Approximate values from a learned model for materials that may not exist (not simulated directly).

| compound | space group | system | theory | remark | result |
|---|---|---|---|---|---|
| trigonal Ag7 Mg2 | P-31m | - | ML-r²SCAN | - | bulk elastic modulus 88 GPa |
| amorphous In₀.₄₇Hf₀.₂₂Ge₀.₂₁Sn₀.₁O₁.₇₆ | - | - | ML-r²SCAN | a learned potential made the glass | DC dielectric constant 14.9 |
| BiPdScSe3 | P21/m | (10-1) surface | ML-r2SCAN+rVV10 | - | surface energy γ 0.43 J/m² |
| orthorhombic B24 Ge1 Re1 Ti11 Y2 (010) surface | Amm2 | - | ML-r²SCAN | - | work function 3.73 eV |
| La2ThAs3Rh3F3 | P3m1 | - | ML-r²SCAN | - | shear modulus 43.5 GPa |
| tetragonal Mo3 Nb5 | P4/mmm | - | ML-r²SCAN | - | predicted electronic band gap 0.00 eV |
| tetragonal La1 Ti2 Zr2 (105) surface | I4/mmm | - | ML-r²SCAN | - | surface energy γ 1.37 J/m² |
| amorphous Zr42Ni31Sc27 oxynitride with 65% N | - | - | ML-r2SCAN+rVV10 | a learned potential made the glass | density ρ 5.23 g cm⁻³ |